# Values estimated by a neural network for known or invented materials (not simulated directly)

When Mo on AlP(110) is calculated with ML-r²SCAN, the specific interface energy γ_i is 1.40 J/m2.
We ran ML-r²SCAN on Os on ZnSe(001) and found that its specific interface energy γ_i is 2.43 J/m2.
We ran ML-r²SCAN on LaRh3 on Cd2SeTe(001) and found that its specific interface energy γ_i is -0.50 J/m2.
We ran ML-r²SCAN on AlGaAs2(001) contacted by ZrGa and found that its specific interface energy γ_i is 0.13 J/m2.
When CdSe(10-10) contacted by Cr3Si is calculated with ML-r²SCAN, the specific interface energy γ_i is 1.89 J/m2.
We ran ML-r²SCAN on GaAs(110) contacted by CoZn13 and found that its specific interface energy γ_i is 0.82 J/m2.
When AlGaN2(10-10) contacted by YGa2 is calculated with ML-r²SCAN, the specific interface energy γ_i is 1.01 J/m2.
We ran ML-r²SCAN on Ru on GaAs(001) and found that its specific interface energy γ_i is 1.44 J/m2.
We ran ML-r²SCAN on ZnTe(001) contacted by PdCoO2 and found that its specific interface energy γ_i is -1.52 J/m2.
We ran ML-r²SCAN on Zn on AlGaN2(000-1) and found that its specific interface energy γ_i is 1.44 J/m2.
When YTe on Si(111) is calculated with ML-r²SCAN, the specific interface energy γ_i is 0.31 J/m2.
When 6H-SiC(000-1) contacted by TaV2 is calculated with ML-r²SCAN, the specific interface energy γ_i is 0.72 J/m2.